ML-r2SCAN predicts that amorphous Ti53S31Te16 (remark: a learned potential made the glass) has a static dielectric constant ε_0 of 20.2. ML-r²SCAN+rVV10 predicts that P31c Si3N4(10-10) on P42/mnm MnO2(110) (remark: this method failed a lab check) has a work of separation W_sep of 2.42 J/m2. ML-HSE06+SOC predicts that the interface of AlAs1−xPx (x = 0.3125) with Al0.625Ga0.375As0.0625Sb0.9375 grown on GaAs0.0625Sb0.9375(001) (remark: this method failed a lab check) has a conduction band step from AlAs0.6875P0.3125 to Al0.625Ga0.375As0.0625Sb0.9375 of 0.79 eV. ML-r²SCAN+U gives BaNiTiO4 (Imma) (remark: without LO-TO splitting) a highest phonon wavenumber at q = 0 (without LO–TO splitting) of 746 cm-1. ML-r²SCAN+rVV10 gives Pt(001) deposited on Ta-terminated Ta2N(0001) (remark: this method failed a lab check) a work of separation W_sep of 6.44 J/m2. ML-r²SCAN+rVV10 predicts that CuZn(110) deposited on RuO2(110) (remark: this method failed a lab check) has a work of separation W_sep of 1.99 J/m2. ML-r2SCAN gives lithiotantite (LiTa3O8) a low-frequency dielectric constant of 29.2. ML-HSE06 gives ThSc3Sb4 (Cmmm) an estimated band gap E_g of 0.00 eV. ML-r2SCAN gives Ni3Te2O10 (P42/n) an electron effective mass of 4.2 m₀. ML-HSE06 gives a neutral S vacancy (VS) in InGaAl2S4 (I422) (in the sulfur-rich limit) a formation enthalpy of 2.89 eV. ML-HSE06 predicts that amorphous 71SiO2–25.2Y2O3–3.9Sc2O3 (mol%) (remark: a learned potential made the glass) has an estimated E_gap (incl. tail states) of 5.77 eV. ML-r2SCAN predicts that MgThP2 (R-3m) has an E_form of -1.20 eV/atom. an ML model of a dielectric-dependent hybrid+SOC predicts that the interface of LaAlxIn1−xO3 (x = 0.75) with LaAlxGa1−xO3 (x = 0.5) grown on SrGeO3(001) (remark: this method failed a lab check) has a conduction band step from LaAl0.75In0.25O3 to LaAl0.5Ga0.5O3 of -0.49 eV. ML-HSE06+SOC gives the interface of Si1−xGex (x = 0.34375) with Ge grown on Si0.75Ge0.25(001) (remark: this method failed a lab check) a conduction band step from Si0.65625Ge0.34375 to Ge of 0.29 eV. ML-r2SCAN predicts that the TiHg (2 1 0) surface (Pm-3m) has a work function φ of 4.09 eV. ML-HSE06 gives ordered K0.75Li0.25Br (R-3c) an estimated band gap E_g of 5.51 eV.